Approximate values from a learned model for real and hypothetical materials

[an ML model of a dielectric-dependent hybrid + spin-orbit coupling] interface of PbSnO₃ with SrZrO₃ (substrate: CaZrO₃(001)) (remark: this method failed a lab check): CBO (second layer relative to the first layer) = 1.82 eV
[ML-DFT (r2SCAN)] titanium tantalum carbide (Ti₂Ta₂C₃) in R3̄m: bare plasma frequency ω_pl = 3.91 eV